Estimated by a model fitted to DFT

{"compound": "monoclinic AlNbO4(110)/cubic ScAuSn(110) interface", "method": "ML-estimated r2SCAN+rVV10", "work of interfacial separation [J/m^2]": 1.3}
{"compound": "cubic Nb3Sn(110)/cubic ZnS(100) interface", "method": "ML-estimated r2SCAN+rVV10", "remark": "this method failed a lab check: work of separation", "work of interfacial separation [J/m^2]": 2.84}
{"compound": "Ta(110) on BaWO4(001) (scheelite structure)", "method": "ML-estimated r2SCAN+rVV10", "remark": "this method failed a lab check: a work of adhesion's change between two substrates", "work of separation (WoS) [J/m^2]": 1.68}
{"compound": "tetragonal InBi(001)/A15 W(110) interface", "method": "ML-estimated r2SCAN+rVV10", "work of interfacial separation [J/m^2]": 2.65}
{"compound": "orthorhombic Cu2SnTe3(101)/trigonal Sm2O2S(0001) interface", "method": "ML-estimated r2SCAN+rVV10", "remark": "this method failed a lab check: work of separation", "work of interfacial separation [J/m^2]": 0.47}
{"compound": "rhombohedral Bi(01-15)/rhombohedral KTbS2(10-14) interface", "method": "ML-estimated r2SCAN+rVV10", "remark": "this method failed a lab check: work of separation", "work of interfacial separation [J/m^2]": 0.33}
{"compound": "Fm-3m Au(100) on Immm CsO(011)", "method": "ML-estimated r2SCAN+rVV10", "remark": "this method failed a lab check: work of separation", "work of interfacial separation [J/m^2]": 0.55}
{"compound": "Fe2P-type Pd2Si(0001)/trigonal Er2O2Se(0001) interface", "method": "ML-estimated r2SCAN+rVV10", "remark": "this method failed a lab check: work of separation", "work of interfacial separation [J/m^2]": 1.53}
{"compound": "cubic TiC(100)/orthorhombic Cu3Ge(001) interface", "method": "ML-estimated r2SCAN+rVV10", "work of interfacial separation [J/m^2]": 2.11}
{"compound": "Pmmn Cu3Sn(021) on I41/amd Sn(110)", "method": "ML-estimated r2SCAN+rVV10", "work of interfacial separation [J/m^2]": 1.52}
{"compound": "Pm-3n Mo3Si(100) on I41/amd In2S3(001)", "method": "ML-estimated r2SCAN+rVV10", "remark": "this method failed a lab check: work of separation", "work of interfacial separation [J/m^2]": 2.19}
{"compound": "tetragonal NbP(001)/hexagonal Mg(10-11) interface", "method": "ML-estimated r2SCAN+rVV10", "work of interfacial separation [J/m^2]": 2.83}
{"compound": "orthorhombic GeS(001)/α-NaFeO2-type KBiS2(11-20) interface", "method": "ML-estimated r2SCAN+rVV10", "work of interfacial separation [J/m^2]": 0.33}
{"compound": "Fm-3m Rh2P(111) on P-3m1 Ni2In3(0001)", "method": "ML-estimated r2SCAN+rVV10", "work of interfacial separation [J/m^2]": 2.22}
{"compound": "cubic FeNi3(111)/hexagonal Sr(0001) interface", "method": "ML-estimated r2SCAN+rVV10", "work of interfacial separation [J/m^2]": 2.33}
{"compound": "tetragonal FeNi(001)/cubic PbF2(110) interface", "method": "ML-estimated r2SCAN+rVV10", "remark": "this method failed a lab check: work of separation", "work of interfacial separation [J/m^2]": 1.14}
{"compound": "Pa-3 PdSb2(100) on Fm-3m Rh(111)", "method": "ML-estimated r2SCAN+rVV10", "work of interfacial separation [J/m^2]": 2.53}
{"compound": "orthorhombic BaZnOS(010)/tetragonal CaHCl(001) interface", "method": "ML-estimated r2SCAN+rVV10", "work of interfacial separation [J/m^2]": 0.41}
{"compound": "P63/mmc SrIn2P2(0001) on Fm-3m MgS(100)", "method": "ML-estimated r2SCAN+rVV10", "work of interfacial separation [J/m^2]": 0.62}
{"compound": "cubic CsH(110)/chalcopyrite CuInTe2(103) interface", "method": "ML-estimated r2SCAN+rVV10", "work of interfacial separation [J/m^2]": 0.74}
{"compound": "hexagonal Tc(0001)/rhombohedral LaCuO2(01-12) interface", "method": "ML-estimated r2SCAN+rVV10", "remark": "this method failed a lab check: work of separation", "work of interfacial separation [J/m^2]": 1.77}
{"compound": "zinc-blende AgI(110)/tetragonal MgF2(110) interface", "method": "ML-estimated r2SCAN+rVV10", "work of interfacial separation [J/m^2]": 0.38}
{"compound": "rhombohedral MoB2(01-12)/rhombohedral Pt2Te3(0001) interface", "method": "ML-estimated r2SCAN+rVV10", "work of interfacial separation [J/m^2]": 1.45}
{"compound": "Fm-3m Co(100) on Pnma PtSi(101)", "method": "ML-estimated r2SCAN+rVV10", "work of interfacial separation [J/m^2]": 3.74}
{"compound": "cubic LaMg2(111)/hexagonal MoS2(0001) interface", "method": "ML-estimated r2SCAN+rVV10", "remark": "this method failed a lab check: work of separation", "work of interfacial separation [J/m^2]": 1.27}
{"compound": "hexagonal Zn(10-10)/AlB2-type ThNi2(10-11) interface", "method": "ML-estimated r2SCAN+rVV10", "work of interfacial separation [J/m^2]": 2.35}
{"compound": "Sr(111) on SrSnO3(001) (orthorhombic perovskite structure)", "method": "ML-estimated r2SCAN+rVV10", "remark": "this method failed a lab check: a work of adhesion's change between two substrates", "work of separation (WoS) [J/m^2]": 2.36}
{"compound": "B35 CoSn(10-10)/rhombohedral Ni3Se2(10-11) interface", "method": "ML-estimated r2SCAN+rVV10", "work of interfacial separation [J/m^2]": 1.85}
{"compound": "cubic Ir(110)/orthorhombic V2B3(010) interface", "method": "ML-estimated r2SCAN+rVV10", "work of interfacial separation [J/m^2]": 5.66}
{"compound": "cubic TmAu(110)/cubic Ca(110) interface", "method": "ML-estimated r2SCAN+rVV10", "work of interfacial separation [J/m^2]": 1.56}
{"compound": "CoAl(110) on Pd2Si(10−11) (Fe2P structure)", "method": "ML-estimated r2SCAN+rVV10", "remark": "this method has passed no lab check, and failed one on pairs that react", "work of separation (WoS) [J/m^2]": 3.1}
{"compound": "hexagonal BN(0001)/hexagonal GaN(0001)B interface", "method": "ML-estimated r2SCAN+rVV10", "work of interfacial separation [J/m^2]": 0.52}